# Predictions of a model fitted to DFT for materials that may not exist (not simulated directly)

We ran ML-DD-RSH-CAM on lithium replacing strontium in SrYb2S4 [Fddd] (remark: further charges may be stable) and found that its trap level Et − Ev (0/-) is 0.85 eV.
We ran ML-r²SCAN+rVV10 with HSE06 band edges on zinc replacing copper in FrLa2CuS4 [Cmcm] (remark: further charges may be stable) and found that its trap level Et − Ev (0/-) is 2.19 eV.
When P on H's site in C5H8N4O3 [P21] is calculated with ML-DD-RSH-CAM (remark: further charges may be stable), the trap level Et − Ev (0/-) is 4.93 eV.
When zirconium replacing scandium in La3ScO6 [R-3] is calculated with ML-r²SCAN with HSE06 band edges (remark: further charges may be stable), the trap level Et − Ev (0/-) is 5.01 eV.